Surrogate-model predictions

At the estimated DFT-HSE06 level, a defect pair of antisite oxygen on the hafnium sublattice and magnesium at the hafnium position in baddeleyite-type hafnia shows a complex binding energy (energy released on pairing) for Fermi level at the host's own trapped hole's level of 0.68 eV.